{"formula": "orthorhombic lanthanum yttrium oxide (100) deposited on cation-ordered rock-salt lithium orthoniobate (110)", "xc": "ML-r2SCAN+rVV10", "remark": "this method failed a lab check", "work of interfacial separation [J/m^2]": 1.13}
{"formula": "orthorhombic Sr₃GeO(100) deposited on rock-salt cadmium oxide (100)", "xc": "ML-r2SCAN+rVV10", "remark": "this method failed a lab check", "work of interfacial separation [J/m^2]": 1.18}